Learned estimates of DFT results for possibly hypothetical materials (not simulated directly).

Q: What does an ML model of the study of a defect (r2SCAN, against HSE06's band edges) give for a Sc-for-O substitution (Sc_O) in CeHf3O8 in P1 (remark: further charges may be stable)?
A: The ΔHf of the defect at EF = E_VBM + Eg/2 in its most favorable growth limit is 2.44 eV.

Q: What does ML-r2SCAN+rVV10 with HSE06 band edges give for S on Zn's site in Na2ZnS2 in Ibam (in the growth that favours it most) (remark: further charges may be stable)?
A: The formation energy with the Fermi level at midgap is 1.65 eV.